Estimates, from a fitted model

# ML-estimated highest phonon frequency [cm-1]; ML-estimated enthalpy of formation [eV/atom]; ML-estimated melting temperature T_m [kelvins]
Nd$_{6}$SBr$_{10}$ | 260 -2.05 1189
Ti$_{2}$Sr$_{3}$GeO$_{9}$ | 777 -3.17 1955
Hf$_{4}$N$_{5}$ | 677 -1.81 2835
KSe$_{3}$ | 254 -0.56 607
CaSi$_{2}$Co$_{2}$O$_{8}$ | 1010 -2.51 1636
Sr$_{2}$As$_{3}$BiO$_{11}$ | 878 -2.01 1371
RuN$_{2}$H$_{2}$ | 2347 0.06 936
Ca$_{5}$P$_{3}$BrO$_{12}$ | 1128 -3.21 1846
CdLiSb | 231 -0.44 966
SnMgSc$_{2}$O$_{6}$ | 681 -3.17 2288
LuCe$_{6}$C$_{3}$Br$_{3}$N$_{10}$ | 1591 -1.56 1742
AgBiRb$_{2}$Cl$_{6}$ [Fm$\bar{3}$m, cubic] | 278 -1.48 770
Ta$_{9}$Se$_{2}$ | 232 -0.31 2368
La0.9Ga0.1VO4 [P21/c] | 906 -3.09 1621
CsTaO3 | 640 -2.87 1673
Eu$_{0.8}$Ho$_{0.2}$ | 109 -0.07 1098
AgRbB$_{6}$As$_{3}$ | 1084 -0.09 1477
TcKF$_{6}$ | 678 -2.51 583
CaH$_{2}$Se$_{2}$ | 2611 -0.92 767
AgBiAs$_{2}$S$_{6}$ | 391 -0.20 825
thallic bromide (TlBr$_{3}$) | 220 -0.58 427
GaSi2I3O13 | 1010 -1.41 911
CuRbN$_{2}$ | 1578 0.07 745
Bi$_{4}$Tb$_{2}$Ba$_{3}$O$_{12}$ [Pna2$_{1}$, orthorhombic] | 652 -2.40 1480